{"compound": "monoclinic ZnFe3Te4", "space_group": "#8", "method": "ML-r2SCAN meta-GGA", "elastic stiffness C33 [GPa]": 68}